Approximate values from a learned model for known or invented materials (not simulated directly)

glassy In0.33Sn0.32Ca0.24Ta0.11O1.65 | ML-r²SCAN+rVV10 (remark: a learned potential made the glass) | elastic modulus (E) 103 GPa